Ti12ZrNa3C4N12 [R-3m]; ML-r²SCAN; total density of states (TDOS) at EF: 0.200 per eV per atom
PbInO4 [P-1]; ML-r²SCAN; total magnetic moment per atom: 0.000 μB per atom
Sr3AlCu2Sn2Bi3Rh4 [P4/nmm]; ML-r²SCAN; solar absorptance of an opaque sample: 41.8 %
Ba2TiO4(10-1) with a HfB12(110) overlayer; ML-r2SCAN+rVV10; shortest nearest-neighbor distance across the interface: 1.45 angstrom
In8MgSc2 [P4/mmm]; ML-r²SCAN; root-mean-square Fermi velocity: 7.26 ×10⁵ m/s
AuZr3O [Cmcm]; ML-r²SCAN; imaginary part of the dielectric function at 633 nm: 23.6
Zn3Mn3Ta2Hf3 [P4/mmm]; ML-r²SCAN; Poisson's ratio: 0.278
Au5Pd2Mg2 [P-1]; ML-r²SCAN; electronic density of states at the Fermi level N(EF): 0.301 per eV per atom
C15H11ClO [P-1]; ML-r2SCAN+SOC; valence-band spin-splitting strength αv: 0.0000 eV Å
Ge2VO6 [P4_2/mnm]; ML-r2SCAN+U; energy change from FM to the most stable non-FM ordering: -5 meV per magnetic atom
Al3Ce3Ge2 [Cmcm]; ML-r²SCAN; ε2^inter(0.5 eV): 47
Sc3Ca2Al7 [R-3m]; ML-r²SCAN; universal anisotropy: 0.062
TlIn2PCl6 [R3]; ML-r2SCAN+rVV10; electron mass m* in the basal (ab) plane: 0.94 m_0
FeLiBr4 (010) [P2_1/c], from the bulk band edges; ML-HSE; conduction band minimum below the vacuum level: 5.17 eV
PtIn3Te8 [C2/m]; ML-r2SCAN+rVV10; ε2^inter(0.5 eV): 39.8
Si0.875Ge0.125/Si0.875Sn0.125 on Si0.25Ge0.75(001); ML-HSE06+SOC; estimated band gap Eg of the second layer: 0.77 eV
CoFe8Nb3MnB3 [C2]; ML-r²SCAN; spectral reflectance R(λ) at 550 nm: 56.0 %
P63/mmc PtSn(10-11) on Fddd Sc2Se3(001); ML-r2SCAN+rVV10; shortest nearest-neighbor distance across the interface: 2.50 angstrom
Ag2NiF6 [P21/c]; ML-r2SCAN+U; largest local spin moment inside an integration sphere: 1.64 μB
CdBeSe2 [Cm], Se on Cd's site, in the growth that favours it most; ML-r2SCAN+rVV10 with HSE06 band edges (remark: further charges may be stable); defect formation energy at the valence band maximum (q = +1): 0.94 eV
SnHg2S4 [Pbam]; ML-r2SCAN+rVV10; calculated density: 6.69 g/cc
InNi2Ca2Si [P4mm]; ML-r²SCAN (remark: probably metallic, and in good metals electrons carry most of the heat); amorphous limit of the lattice thermal conductivity: 0.720 W/m-K
C22H22CoN8O6Mo2 [P-1]; ML-r2SCAN+rVV10; spacing of the two lowest conduction bands in the spin channel of the CBM: 0.13 eV
SbO2(OH)·H2O [P2_1]; ML-r2SCAN shifted to the HSE06 gap; long-wavelength limit of the optical refractive index n∞: 1.73
Cr2Sr3GeO9 [C2]; ML-r2SCAN+U and HSE06; magnitude of the hydrostatic piezoelectric coefficient dh: 3.23 pC/N
BiNi3La2 [P6_3/mmc]; ML-r²SCAN; second-order elastic constant C11: 123 GPa
niobium monofluoride (NbF) [P-3m1]; ML-r2SCAN+rVV10; largest frequency gap in the phonon band structure: 5 cm-1
Al4GaRhSc [P4/mmm]; ML-r²SCAN; electronic density of states at the Fermi level N(EF): 0.258 per eV per atom
ZnIn2Se4(100) with a KLaS2(0001) overlayer; ML-r2SCAN+rVV10; dipole potential step across the interface: -2.03 eV
Sr6SeS5 [C2/m]; ML-r²SCAN; ΔE(VB1–VB2): 0.000 eV
La7Hf16As15N [C2]; ML-r²SCAN; ε2^inter(0.75 eV): 35.5
Al3GaGe3 [Cmmm]; ML-r²SCAN; mean atomic volume: 20.5 Å³ per atom